| Compound | Method | Remark | Work of separation [J/m²] |
|---|---|---|---|
| hexagonal tungsten diselenide (0001)/cubic indium oxide (100) | ML-r2SCAN+rVV10 | this method failed a lab check | 0.57 |